Machine-learning estimates, not calculations

With estimated hybrid DFT (HSE06), we obtain for a defect pair of an interstitial lithium atom and sulfur substituting for oxygen in polar orthorhombic hafnium dioxide [Pca2₁] (remark: shallow levels aren't counted) a (1+/1-) transition level above the valence band of 5.35 eV.